Output of a DFT surrogate for materials that may not exist (not first-principles results):

Q: What does ML-r2SCAN+rVV10 give for SrLaLiSe3 (Cmcm)?
A: The electron effective mass along [001] is 0.98 m₀.

Q: What does ML-r2SCAN+rVV10 give for C6H8Br2F3N3 (Cmcm)?
A: The electron effective mass along [001] is 3.4 m₀.

Q: What does ML-r2SCAN+rVV10 give for Ba2Ca6In8Se15S5 (P-3m1)?
A: The electron effective mass along [001] is 0.38 m₀.

Q: What does ML-r2SCAN give for BaGd2PtO5 (P4/mbm)?
A: The electron effective mass along [001] is 0.82 m₀.

Task: estimate the ML-r2SCAN result for NaAcOSe (P4/nmm).
Answer: electron effective mass along [001] 0.48 m₀

Task: estimate the ML-r2SCAN+rVV10 result for CsSnTlBr6 (P312).
Answer: electron effective mass along [001] 1.31 m₀

Q: What does ML-r2SCAN+rVV10 give for KHgReO4 (Cmcm)?
A: The electron effective mass along [001] is 2.23 m₀.

Q: What does ML-r2SCAN+rVV10 give for Rb2Ca2Be2CdAs4 (P-4m2)?
A: The electron effective mass along [001] is 0.73 m₀.

Task: estimate the ML-r2SCAN result for Ba2Sr2La2Zn6O13 (Fmm2).
Answer: electron effective mass along [001] 0.44 m₀

Task: estimate the ML-r2SCAN result for BaBrO4 (I4/mmm).
Answer: electron effective mass along [001] 2.51 m₀

Q: What does ML-r2SCAN give for NH4VO3 (P-1)?
A: The electron effective mass along [001] is 5.1 m₀.

Task: estimate the ML-r2SCAN result for Li2MgHfSe4 (P21).
Answer: electron effective mass along [001] 1.07 m₀

Task: estimate the ML-r2SCAN+rVV10 result for KRuCl2F4 (P-421m).
Answer: electron effective mass along [001] 18.3 m₀

Task: estimate the ML-r2SCAN result for Li2SrSnF8 (P4/mmm).
Answer: electron effective mass along [001] 0.79 m₀

Task: estimate the ML-r2SCAN result for Nb2Mo2O11 (Pmn21).
Answer: electron effective mass along [001] 0.94 m₀

Task: estimate the ML-r2SCAN+rVV10 result for K3H2Br (P-3m1).
Answer: electron effective mass along [001] 0.62 m₀